crystal; theory; remark; Ec − EF at the interface [eV]
NbCrN on α-Ga2O3(0001); ML-r2SCAN with HSE06 band edges; this method failed a lab check; 0.49
Ti₃AlC₂/BP (001); ML-r2SCAN with HSE06 band edges; this method failed a lab check; 0.86
Ti₃Ga/ZnSe (001); ML-r2SCAN with HSE06 band edges; this method failed a lab check; 1.02
AuCu/4H-SiC (0001); ML-r2SCAN with HSE06 band edges; this method failed a lab check; 1.63
ScCu₂Ga/InAlAs₂ (110); ML-r2SCAN with HSE06 band edges; this method failed a lab check; 0.27
Pd/Si (111); ML-r2SCAN with HSE06 band edges; this method failed a lab check; 0.58
Ta₃B₄/4H-SiC (0001); ML-r2SCAN with HSE06 band edges; this method failed a lab check; 0.95
ZrC/Ge (110); ML-r2SCAN with HSE06 band edges; this method failed a lab check; 0.50
Zr₂Si/CdTe (001); ML-r2SCAN with HSE06 band edges; this method failed a lab check; 0.44
TaAl₃/ZnTe (001); ML-r2SCAN with HSE06 band edges; this method failed a lab check; 0.99
LaRh3 on ZnTe(001); ML-r2SCAN with HSE06 band edges; this method failed a lab check; 0.77
PdSn/AlN (0001); ML-r2SCAN with HSE06 band edges; this method failed a lab check; 2.56